Estimates, from a fitted model

# ML-estimated thermal conductivity [W/(cm K)]; ML-estimated microhardness [GPa]
PrH$_{12}$Ru$_4$ 0.077, 5.2
Nb$_2$NiS$_6$ 0.072, 3.39
Ge0.08Ca0.92Se [Fm-3m] 0.035, 2.36
LaSbTe2O [P4/nmm] 0.012, 1.77
Sn$_6$MnTe$_2$ 0.09, 1.22
PIr 0.18, 11.2
Ba$_{0.74}$Sr$_{0.26}$F$_2$ 0.031, 1.43
ErNiO 0.16, 8.1
NaY(SeO$_4$)$_2$ 0.028, 3.41
Nb$_{0.765}$B$_{1.9}$Zn$_{0.1}$ 0.55, 25.4
Tb$_{0.9}$Pr$_{0.1}$P 0.031, 6.7
Rb(OsSb3)4 0.023, 4.56
NaLu(WS$_4$)$_2$ 0.016, 2.20
Zr3Ru3P4 0.10, 10.2
Zn$_2$Sn 0.51, 2.41
tetragonal ZrSb$_2$Pt$_4$ [P4$_2$/mnm] 0.054, 4.49